Neural-network predictions for materials that may not exist (not first-principles results)

formula & symmetry & case & functional & energy cost of swapping two nearby atoms [eV] \\
\hline
Nb3Mg & Pm-3n, No. 223 & single Mg ↔ Nb site swap, charge: 0 & ML-r²SCAN & 0.27 \\
copper cadmium germanium sulfide & I-4, No. 82 & single Cu ↔ Cd site swap, charge: 0 & ML-r²SCAN & 0.29 \\